Machine-learning estimates for materials that may not exist

## R-3m KDyS2(0001) on Cmcm Nb3N5(001)
ML-r2SCAN+rVV10 with HSE06 band edges results
remark: 4f levels left out
VBO (KDyS₂ relative to Nb₃N₅): 0.25 eV

## LiNi₄CrO₆ [C2/m]
ML-r2SCAN+U results
bulk modulus B: 190 GPa

## RbNa₃SnO₄ [I4₁/a]
ML-r²SCAN results
remark: without LO-TO splitting
highest optical phonon frequency at Γ: 650 cm⁻¹

## Ta₂Ga [Pnma], (012)-oriented surface
ML-r2SCAN+rVV10 results
work function φ: 4.35 eV